{"compound": "film of Hf3Mn on a-HfSiO4", "method": "ML-r²SCAN", "remark": "a learned potential made the glass", "W_sep (unrelaxed) [J/m^2]": 2.88}